ML-r²SCAN gives MgGeTeO6 (space group P321) a r2SCAN high-frequency relative permittivity of 3.56.
ML-r²SCAN predicts that SrSc2Si3O10 (space group P-1) (at 300 K) has a phonon thermal conductivity of the isotopically pure crystal of 4.3 W/mK.
ML-r²SCAN predicts that TiVAs (12-32) (space group R-3m) has a work function Φ of 3.90 eV.
ML-r²SCAN predicts that Sc11Pt4Al9 (space group Cmmm) has a ħω_p of 2.77 eV.